Estimates, from a fitted model

compound | ML-estimated highest phonon frequency [cm-1]
rhombohedral LiCN0.98P0.02O (R-3m) = 2276
C2 Al2Ag2SeS3 = 450
CaIr0.2Pt0.8O3 = 669
triclinic K2Cu(MoO4)2 (P-1) = 961
LiMnIrFe4O10 = 733
V2WO8 = 1015
Ti2Ag3Br11 = 282
SmTe3Tl4 = 124
Sm0.06As1.94Se3 = 274
LiGaTe1.9Se0.1 = 344
As0.7Sb1.3O3 = 784
Sr13Co3P2Ir3O19 = 786
MgZrF6 = 652
NiDy2ZnS5 = 385
ZrNiH2O4 = 2230
Ga0.75B0.25N = 934
Co3Ge2S6 = 427
YGa3(CaO3)4 = 757
Ba2MgTeS6 = 413
K3In2(AsO4)2F3 = 948
SrIBr = 148
PNa2Br3O11 = 980
FeSn3C8S7Cs5 = 1446
NaLaO2 = 446
Rb2NaAl0.99Zr0.01F6 = 570
AgFeAs = 247
Y3HoP4 = 304
Ag3SBr0.23I0.77 = 287
Ba2Fe0.776Pt0.194Te0.89O6 = 740
NaYbTe2 = 147
Er2GeC2 = 816
CsSr3VO6 = 820